Al5Mo in P6322, no. 182, migration of the Al vacancy, path: the easiest | ML-r2SCAN on a learned potential's paths | migration barrier: 0.6 eV